| Formula | Space group | Method | Hole effective mass mh* [m0] |
|---|---|---|---|
| BiMg2RhO6 | R3 | ML-r2SCAN | 3.5 |